Surrogate-model predictions

crystal  space group  system  theory  remark  result
diamond (C)  -  Zn_C-Cl_i complex  ML-estimated HSE06  -  binding energy associated with Zn_C(-2) + Cl_i(+1) → Zn_C–Cl_i(-1) 3.97 eV
Si2N2O  -  +3 state of Mo on interstitial sites, orthorhombic  ML-predicted r2SCAN  -  migration energy 0.92 eV
rhombohedral LaAlO3  R-3c  Sb substituting for La next to an extra, interstitial C atom  estimated HSE06  -  fixed-charge binding energy (q = -2) 1.81 eV
monoclinic HfO2  P21/c  Cu on Hf's site next to Na on Hf's site  ML-HSE06  -  pair binding energy at total charge -3 0.98 eV
θ-Al2O3  -  interstitial N in the +3 charge state  ML-estimated r2SCAN  -  activation energy for migration 1.16 eV
alpha-quartz SiO2  P3221  single Sn atom replacing Si and the Ag_Si substitutional defect on neighbouring sites  ML-estimated HSE06  -  complex binding energy for total charge +1 0.39 eV
In0.5Ga0.5As, with In and Ga in alternate (001) planes (the real alloy is mostly random)  -  Lu replacing an In atom next to Y replacing a Ga atom  ML-estimated HSE06  -  binding energy (positive if they attract) (Lu_In(0) + Y_Ga(0) → Lu_In–Y_Ga(0)) -0.04 eV
β-Ga2O3  C2/m  Ti on the Ga sublattice immediately neighbouring Na at an interstitial site  surrogate HSE06  -  binding energy of the +2 complex -0.35 eV
wurtzite GaN  -  Ga_i interstitial paired with a N atom at an interstitial site  ML-predicted HSE06  shallow levels aren't counted  +2/0 thermodynamic level (from VBM) 2.44 eV
hexagonal La2O3  P-3m1  Ge in place of one La atom next to Mg in place of one La atom  estimated HSE06  shallow levels aren't counted  0/-2 thermodynamic level (from VBM) 3.52 eV
Hf0.5Zr0.5O2 in hafnia's polar orthorhombic form, with Hf and Zr in alternate (001) planes  -  As on Zr's site next to C on Zr's site  ML-predicted HSE06  shallow levels aren't counted  energy of the -1/-3 transition above the valence band top 4.36 eV
GaAs  -  interstitially diffusing Ta carrying total charge 0, zinc-blende  ML-r2SCAN  -  migration barrier 1.6 eV
bixbyite In2O3  Ia-3  Ba_In-Cl_i pair  surrogate HSE06  -  binding energy for E_F pinned at the host's own trapped hole's level 0.27 eV
4H-SiC  P63mc  Co interstitial beside Be in place of one Si atom  ML-predicted HSE06  shallow levels aren't counted  transition level above valence band (0/-1) 1.59 eV
hafnon (HfSiO4)  -  nearest-neighbour configuration of the Cl_O substitutional defect and Sn at a site normally held by Hf  ML-estimated HSE06  -  binding energy (positive if they attract) (between neutral defects) 1.84 eV
zinc-blende InP  -  nearest-neighbor pair of an O interstitial and Fe on the In site  ML-HSE06  shallow levels aren't counted  transition level above valence band (0/-1) 0.73 eV
diamond cubic Si  Fd-3m  Pt at a site normally held by Si and Mo at a site normally held by Si on neighbouring sites  estimated HSE06  shallow levels aren't counted  thermodynamic 0/-1 level above the valence band 1 eV
ZrO2  -  +2 state of Ni substituting Zr and migrating via a Zr vacancy, monoclinic  estimated HSE06  -  migration enthalpy 3.28 eV
ZnTe  F-43m  He migration by the interstitial mechanism, zinc-blende, charge 0  ML-r2SCAN  -  migration barrier 0.64 eV
zinc-blende GaP  -  Zr_i(+1)  surrogate r2SCAN  -  migration barrier 1.78 eV
zinc-blende ZnS  -  Sn_Zn-Ni_i complex  surrogate HSE06  -  binding energy (positive if they attract) (Sn_Zn(+2) + Ni_i(+1) → Sn_Zn–Ni_i(+3)) -0.99 eV
wurtzite AlN  -  As_N substitutional defect as a nearest neighbour of an extra N atom between lattice sites  surrogate HSE06  shallow levels aren't counted  energy of the +4/+3 transition above the valence band top 0.25 eV
rutile TiO2  -  single Nb atom replacing Ti and Be at a site normally held by Ti side by side  ML-predicted HSE06  shallow levels aren't counted  charge transition level (+1/-1) below the conduction band minimum 2.75 eV
zinc-blende CdTe  -  substitutional Sc on the Cd sublattice next to interstitial Mn  ML-HSE06  -  defect-pair binding energy for Sc_Cd(+1) + Mn_i(0) → Sc_Cd–Mn_i(+1) 0.14 eV
zinc-blende AlAs  F-43m  single H interstitial immediately neighbouring the Li interstitial  estimated HSE06  -  complex binding energy with E_F at the valence band's top -0.26 eV